crystal & space group & case & theory & remark & result \\
\hline
PtSr3Au intermetallic & Pm-3m, cubic & - & ML-r²SCAN & - & transverse wave speed c_T 1.53 km/s \\
Sr2MgMoO6 & I4/m & Mn on Mg's site, in the growth that favours it most & ML-r2SCAN with HSE06 band edges & further charges may be stable & energy of formation for net charge +2 with the electron chemical potential at the VBM -5.91 eV \\
Co5Rh6Al5 intermetallic & Pmma, orthorhombic & - & ML-r²SCAN & - & σ_abs/V for a small spherical nanoparticle in water at λ = 700–1350 nm 4.46 μm²/μm³ \\
NH4V(HPO3)2 & Cmc21, orthorhombic & - & ML-r2SCAN+U+rVV10 & - & C13 32 GPa \\
cobalt indium tin selenide Co3InSnSe2 & R-3m, rhombohedral & - & ML-r²SCAN & - & net magnetization 0.001 μ_B/atom \\
Zn4SbO & P4/mmm, tetragonal & - & ML-r²SCAN & - & luminous transmittance of a 10 nm thick film 22.5 % \\
V3Mn2Al2 intermetallic & R-3m, rhombohedral & - & ML-r²SCAN & - & average sound velocity 4.61 km/s \\
Cr4Cu2SnPdSe12 & Pbam, orthorhombic & - & ML-r²SCAN & - & widest gap in the phonon density of states 5 cm⁻¹ \\
Co2Zn2Ga intermetallic & P4/mbm, tetragonal & - & ML-r²SCAN & - & solar absorptance α_s (opaque) 47.1 % \\
nickel cobalt vanadium telluride NiCoVTe4 & Imma, orthorhombic & - & ML-r²SCAN & - & rms band velocity at the Fermi level 2.95 ×10⁵ m/s \\
niobium carbide Nb2C3 & Pnma, orthorhombic & - & ML-r²SCAN & - & σ_abs/V for a small spherical nanoparticle in water at λ = 400–700 nm 10.6 μm²/μm³ \\
Ta3WCo8BeGa3 & Pm-3m, cubic & - & ML-r²SCAN & - & tensile modulus 278 GPa \\